Machine-learning estimates, not calculations

4H-carborundum, v_Si-mediated Fe_Si diffusion, 2- charge state / surrogate HSE / migration barrier: 3.72 eV
HfO2 [Pca21], Al on Hf's site next to interstitial K / ML-predicted HSE / association energy (energy cost of separating the pair) for Fermi level at the host's own trapped hole's level: 0.47 eV